Estimates, from a fitted model

# ML-estimated band-gap energy [eV]; ML-estimated optical dielectric constant; ML-estimated tensile modulus [GPa]; ML-estimated Debye θ [K]; ML-estimated thermal conductivity λ [W/(m K)]
FeKCs<sub>2</sub>Cl<sub>6</sub> | 2.22 3.0 22.1 172 1.0
LaEr<sub>3</sub>S<sub>6</sub> | 2.31 6.4 89 280 1.5
La<sub>3</sub>CsP<sub>10</sub>H<sub>2</sub>O<sub>31</sub> | 7.87 2.6 65 376 2.2
Nd<sub>3</sub>BSe<sub>3</sub>O<sub>3</sub> | 2.02 5.8 83 265 1.9
Rh<sub>4</sub>Y<sub>2</sub>Sr<sub>3</sub>O<sub>12</sub> | 1.80 5.7 183 416 2.6
Rb2Dy2Ge3O10 | 4.86 3.0 101 371 2.2
TiZn0.5Ni0.5W0.028O3 | 2.61 5.0 210 550 3.0
CsTe<sub>3</sub>V [Pnma, No. 62] | 0.46 7.9 16.9 114 0.55
Ge<sub>2</sub>B<sub>2</sub>Te<sub>5</sub> | 0.89 13 40.3 188 1.9
Rb<sub>0.8</sub>Tl<sub>0.2</sub>Br | 4.61 2.7 16.4 124 0.64
ZnW0.71Mo0.29O4 | 3.32 4.5 124 362 2.3
TlAlTe<sub>2</sub> | 1.27 10 36.2 153 0.61
BaCsBr<sub>3</sub> | 6.43 2.9 21.4 142 0.61
In<sub>8</sub>S<sub>1.6</sub>Te<sub>13.4</sub> | 0.99 10 33.2 160 0.56
SbCo<sub>0.9</sub>Fe<sub>0.1</sub>O<sub>4</sub> [C2/m, No. 12] | 2.10 4.9 237 546 12
MgEu<sub>2</sub>Si<sub>2</sub>S<sub>6</sub>Se | 2.45 4.7 60 275 1.3
InTeCl (indium telluride chloride) | 2.37 5.7 26.3 149 1.1
Sr1.91Ca0.09NiWO6 | 3.16 4.3 174 424 2.8
Fe<sub>0.69</sub>Co<sub>0.31</sub>Se | 0.78 12 57 216 2.7
Pb<sub>3</sub>Ta<sub>2</sub>MgO<sub>9</sub> [Pm-3m, No. 221] | 3.63 5.7 164 334 1.7
F<sub>6</sub>FeLiRh | 2.75 2.6 71 370 2.4
NbKTe<sub>2</sub>O<sub>7</sub> | 3.70 4.2 67 291 1.3
Cs2SnI5.3Br0.7 | 1.26 4.7 13.5 101 0.36
V<sub>4</sub>Na<sub>2</sub>S<sub>4</sub>O<sub>19</sub> | 2.22 3.2 86 459 2.6